Machine-learning estimates, not calculations

Q: What does ML-r²SCAN+rVV10 give for TiSi2(010) (Cmcm) grown on CrB-type TaB(111)?
A: The work of separation is 4.51 J/m².

Task: estimate the ML-r²SCAN+rVV10 result for cubic FeNi3(100) grown on L12 VIr3(100).
Answer: work of separation 5.87 J/m²

Q: What does ML-r²SCAN+rVV10 give for rhombohedral NaInSe2(11-20) grown on cubic Li2AgSb(110)?
A: The work of separation is 0.82 J/m².

Task: estimate the ML-r²SCAN+rVV10 result for cubic CdF2(110) grown on γ-Bi2MoO6(120).
Answer: work of separation 1.03 J/m²

Task: estimate the ML-r²SCAN+rVV10 result for L12 NbRh3(110) grown on cubic LuRh2(110).
Answer: work of separation 5.08 J/m²

Task: estimate the ML-r²SCAN+rVV10 result for NaCl-type ThSe(100) grown on cubic TiIr3(110).
Answer: work of separation 3.39 J/m²

Q: What does ML-r²SCAN+rVV10 give for cubic HfC(100) grown on rhombohedral NiS(11-20)?
A: The work of separation is 1.9 J/m².

Q: What does ML-r²SCAN+rVV10 give for Fe(110) deposited on Ta-terminated Ta2N(0001) (remark: this method has passed no lab check, and failed one on pairs that react)?
A: The work of separation is 5.5 J/m².

Q: What does ML-r²SCAN+rVV10 give for I41md TaAs(103) on R-3m PdCoO2(01-12)?
A: The work of separation is 1.46 J/m².

Task: estimate the ML-r²SCAN+rVV10 result for tetragonal FePt(001) grown on cubic Ti2C(111).
Answer: work of separation 4.99 J/m²

Task: estimate the ML-r²SCAN+rVV10 result for Cmcm LaRh(010) on P63/mmc AgCoO2(0001) (remark: this method failed a lab check: work of separation).
Answer: work of separation 2.8 J/m²

Q: What does ML-r²SCAN+rVV10 give for orthorhombic BaI2(101) grown on β-TeO3(11-20)?
A: The work of separation is 1.03 J/m².

Q: What does ML-r²SCAN+rVV10 give for tetragonal Ta5Ge3(110) grown on bcc Nb(100)?
A: The work of separation is 4.24 J/m².

Q: What does ML-r²SCAN+rVV10 give for tetragonal CoSn2(101) grown on cubic NbC(100)?
A: The work of separation is 1.41 J/m².

Task: estimate the ML-r²SCAN+rVV10 result for Fm-3m Pt(100) on P-3m1 La2O2S(0001) (remark: this method failed a lab check: work of separation).
Answer: work of separation 1.61 J/m²

Q: What does ML-r²SCAN+rVV10 give for oP10-CrB4(001) grown on rhombohedral B13C2(0001)?
A: The work of separation is 4.27 J/m².

Task: estimate the ML-r²SCAN+rVV10 result for D022 NbGa3(101) grown on monoclinic Pt3Si(11-1).
Answer: work of separation 3.34 J/m²

Q: What does ML-r²SCAN+rVV10 give for NaCl-type LaBi(100) grown on tetragonal Nb4N5(001)?
A: The work of separation is 1.53 J/m².

Task: estimate the ML-r²SCAN+rVV10 result for P-3m1 La2O2S(0001) on R-3m CuCrO2(1-102).
Answer: work of separation 1.24 J/m²

Task: estimate the ML-r²SCAN+rVV10 result for cubic SnF3(100) grown on trigonal MgCl2(0001).
Answer: work of separation 0.15 J/m²

Task: estimate the ML-r²SCAN+rVV10 result for Cmcm YGe(001) on I4/mcm Hf2Ge(101).
Answer: work of separation 2.3 J/m²

Task: estimate the ML-r²SCAN+rVV10 result for I4/mmm Y2BiO2(101) on Fm-3m ZrB12(100).
Answer: work of separation 1.66 J/m²

Q: What does ML-r²SCAN+rVV10 give for orthorhombic Cu2CdGeS4(110) grown on orthorhombic InS(101)?
A: The work of separation is 0.45 J/m².

Q: What does ML-r²SCAN+rVV10 give for tetragonal AlGaAs2(112) [zincblende (110)] grown on rhombohedral RbLaO2(10-14)?
A: The work of separation is 0.45 J/m².